Estimates, from a fitted model

# ML-estimated volume per atom [Å³]
K0.2Na0.8AgC2S2N2 | 19.72
Sr9B2O12 | 15.34
KCSeO3F3 [No. 148] | 15.29
NbH8Ni2C8N4F6 | 11.57
GdAsS4 [No. 142] | 23.5
NaMgSO4F | 11.47
Rb2Zn3S4 | 24.0
LiNiN | 11.56
KMnC4O8 | 12.97
NaTa4Tl3Se2O17 | 15.54
P3Zn2ClO6 [No. 62] | 15.39
Sn0.26Ge0.74H10N2Cl4O | 12.86
K7Ag5S6 [Pbcn] | 28.0
Sr2H(PO4)2 | 12.81
TlPtSi | 19.52
YTi2N3 [No. 164] | 10.96
MnH11Se4Cl5 | 17.13
CeNiGeH [No. 129] | 15.57
Cu6Bi4Te5Se13 | 25.1
GdCo3Sb2 | 17.47
Rb3TbH2SO5F5 | 15.84
Sr2HfZrN4 | 14.40
KBa4P2BrCl2 | 35.2
LiLu3MoO8 | 12.12
InRu3C | 13.19
NaAuO2 [Pmmm] | 13.02
Si7B3H11O3 | 13.30
NaC5S3BrO | 18.62
Cs2RbInF6 [No. 225] | 20.9
C7N2I2F3 | 17.16
Mg2Nb2Ni2O9 | 10.74
Cd7Cu2Ni6P8 | 15.73